Learned estimates of DFT results:

[ML-r2SCAN] Al12NiY4 (#229): volume-specific absorption cross-section σ_abs/V of a small sphere in H₂O (700–1350 nm) = 4.2 μm²/μm³
[ML-r2SCAN] Sn2Pd2TiSc (#31): A_U = 0.13
[ML-r2SCAN+rVV10] La6Si2CdTe3 (C2/m): resistivity × MFP along the best axis = 44 ×10⁻¹⁶ Ω m²
[ML-r2SCAN+U] Co4Mn6Si5O20 (#134): logarithmic volume derivative of the magnetic moment = 0.1